Provenance: each value below was estimated by a machine-learned model emulating the named method, and none was calculated or measured. Some random noise has been added.

In ML-predicted DFT (r2SCAN), the best-site segregation energy (interface minus semiconductor interior) associated with boron on the Si sublattice at an interface site in the dicalcium nitride (relaxed from COD 2200084)/silicon (111) stack (remark: an idealized interface) is about -0.8 eV.
Checked the ML-predicted DFT (r2SCAN) interfacial segregation energy for the tellurium-on-Ge substitution where Pd5B2 meets germanium (001) (remark: an idealized interface) and got -2.0 eV.
The ML-predicted DFT (r2SCAN) result for the interfacial dopant segregation energy of one lithium atom in an interstitial position at the plane of contact between Al0.9Mg0.1O1.45 and SiGe (001) (remark: an idealized interface; a learned potential made the glass) is about -2.5 eV.
The entry for an interface between Rh2Ge and silicon (001) containing the palladium interstitial (remark: an idealized interface) records the ML-predicted DFT (r2SCAN) segregation energy (dopant energy at the best interface site minus that inside the semiconductor) as -1.70 eV.
Within ML-predicted DFT (r2SCAN), the segregation energy per atom (most stable interface position minus a position inside the semiconductor) for a single selenium atom replacing Ge at the interface between Hf3Ge2 and germanium (110) (remark: an idealized interface) comes to -2.5 eV.
With ML-predicted hybrid DFT (HSE06), the E_bind (neutral pair from neutral constituents, positive if bound) for a gold dopant on a zinc site complexed with an interstitial scandium atom in wurtzite ZnO is 4.3 eV.
For reference, the ML-predicted hybrid DFT (HSE06) binding energy (positive if they attract) (between neutral defects) for C on the O site neighboring N on the O site (CO–NO) in OZn is 0.15 eV.
